{"formula": "CaCu2S2", "sg": "I4/mmm", "xc": "ML-HSE06", "predicted band-gap energy [eV]": 2.04}